Rough figures, taken from calculations and perturbed at random

Al2O3 [R-3c, #167], migration of the ruthenium interstitial, corundum, 2+ charge state by approximate DFT-r2SCAN (remark: At the highest saddle the closed shell isn't the lowest electronic state) -> migration barrier along [0 0 1] 5.17 eV
BN [P63/mmc, #194], migration of the vanadium interstitial, hexagonal, 2+ charge state, unpaired electrons: 3 by approximate DFT-r2SCAN -> migration barrier within the (0 0 1) plane 1.8 eV